Rough figures, taken from calculations and perturbed at random

compound, symmetry, case, functional, remark, result
monoclinic HfO2, "P2_1/c, #14", Mg–La complex (MgHf–LaHf), approximate HSE, -, E_bind (positive if bound) for E_F at the CBM -0.11 eV
wurtzite GaN, P63mc, In on Ga's site next to Mn on Ga's site, approximate HSE, -, E_bind (positive if bound) for In_Ga⁰ + Mn_Ga²⁺ -> (In_Ga-Mn_Ga)²⁺ 0.12 eV
monoclinic ZrO2, -, F–Y complex (F_i–Y_Zr), approximate HSE, Y_Zr–F_i(0) can rearrange into a lower defect; the host may rearrange around Y_Zr–F_i(0); Y_Zr–F_i can rearrange into a lower defect; the host may rearrange around Y_Zr(+1); F_i(+1) can rearrange into a lower defect; F_i can rearrange into a lower defect, E_bind (positive if bound) for Fermi level at the host's own trapped hole's level 1.7 eV
ZB GaAs, -, Li–Ga complex (Li_i–Ga_As), approximate HSE, -, E_bind (positive if bound) for Ga_As¹⁻ + Li_i¹⁺ -> (Ga_As-Li_i)⁰ 0.21 eV
InGaZnO4, "P2/m, #10", "vacancy–Li complex (VZn–LiZn), ordered alloy phase", approximate HSE, -, E_bind (positive if bound) for E_F at the CBM -0.56 eV
diamond cubic Si, Fd-3m, Pt on Si's site next to a vacancy of Si, approximate HSE, -, E_bind (positive if bound) for E_F at midgap 3.62 eV
sinoite (Si2N2O), -, silicon–nitrogen divacancy (VSi–VN), approximate HSE, v_N–v_Si(-1) can rearrange into a lower defect; v_N–v_Si can rearrange into a lower defect; v_N can rearrange into a lower defect; the host may rearrange around v_Si(-2); v_Si can rearrange into a lower defect, E_bind (positive if bound) for V_N¹⁺ + V_Si²⁻ -> (V_N-V_Si)¹⁻ 4.95 eV
HfZrO4, Pc, "C on O's site next to Mg on Hf's site, an ordered alloy", approximate HSE, the host may rearrange around C_O–Mg_Hf(+4); C_O–Mg_Hf(+4) may not be converged; the host may rearrange around C_O(+6); C_O(+6) may not be converged, E_bind (positive if bound) for C_O⁶⁺ + Mg_Hf²⁻ -> (C_O-Mg_Hf)⁴⁺ 2.99 eV
2H-MoS2, P63/mmc, Cl on S's site next to W on Mo's site, approximate HSE, -, E_bind (positive if bound) for neutral pair from neutral constituents -0.11 eV
C-type Sc2O3, -, Zr–Al complex (ZrSc–AlSc), approximate HSE, -, E_bind (positive if bound) for Fermi level at the host's own trapped hole's level -0.26 eV
low quartz (SiO2), -, Zr–B complex (ZrSi–BSi), approximate HSE, -, E_bind (positive if bound) for neutral pair from neutral constituents 1.1 eV
β-Ga2O3, "C2/m, #12", Hf–Be complex (HfGa–BeGa), approximate HSE, -, E_bind (positive if bound) for Be_Ga¹⁻ + Hf_Ga¹⁺ -> (Be_Ga-Hf_Ga)⁰ 0.46 eV